Estimates for ideal, clean interfaces

Formula	Functional	Remark	Separation work [J m-2]
cubic lithium fluoride (100) covered by cubic cobalt(100)	ML-r2SCAN+rVV10	this method failed a lab check: work of separation	0.25